Estimates, from a fitted model

For each compound: ML-estimated band gap energy [eV]; ML-estimated average atomic volume [Å^3]; ML-estimated hardness H [GPa]; ML-estimated Debye temperature [K]; ML-estimated highest phonon frequency [cm^-1]
Sc$_{6}$SO$_{12}$ | 5.32 11.5 9 600 979
sodium silver telluride NaAg$_{5}$Te$_{3}$ | 0.58 24 0.53 140 183
barium tin chloride Ba$_{2}$SnCl$_{6}$ | 4.23 29 0.72 190 237
lanthanum strontium tin sulfide La$_{2}$SrSn$_{3}$S$_{10}$ | 1.72 23 2.6 280 356
Cs1.92Rb0.08TeBr6 | 2.21 36 0.74 120 200
lanthanum sulfobromide (LaSBr) | 3.67 28 1.7 220 282
PO$_{3}$ | 7.41 13.7 4.5 370 1379
Sr$_{4}$Ga$_{4}$GeSe$_{12}$ | 2.43 27 3.1 220 312
Ba$_{2}$La$_{3}$S$_{13}$Sn$_{2}$Yb$_{3}$ | 1.73 25 2.7 250 332
KHC$_{2}$O$_{2}$ | 3.73 13.0 1.9 290 2709
magnesium mercury telluride MgHg$_{3}$Te$_{4}$ | 0.42 33 0.60 140 251
cesium titanium tungsten oxide CsTi$_{0.66}$W$_{1.34}$O$_{6}$ | 3.30 15.5 5.3 320 996
PtRb2Te | 1.63 36 0.77 120 178
ytterbium thallium sulfide YbTlS$_{2}$ | 1.73 25 1.7 190 265
Ga0.93B0.07N | 3.43 11.1 17 640 791
tin lead bromide Sn$_{0.96}$Pb$_{0.04}$Br$_{2}$ | 3.22 31 0.41 130 177
silver potassium titanium sulfide AgKTi$_{2}$S$_{6}$ | 1.07 22 2.0 250 441
GdZnSbO | 1.04 19.9 4.3 240 399
RhAlO3 (space group R-3c) | 2.44 9.3 21 640 738
Cs$_{2}$Sb$_{8}$Te$_{3}$ | 0.68 38 1.1 140 180
rubidium niobium oxide Rb$_{3}$Nb$_{5}$O$_{14}$ | 3.47 15.3 5.9 380 935
potassium sodium cadmium oxide KNaCdO$_{2}$ | 2.92 16.4 2.1 320 465
aluminum iron oxide Al$_{0.2}$Fe$_{1.8}$O$_{3}$ | 2.27 10.2 9 590 717
SrH2S2 | 4.33 20 1.2 240 3087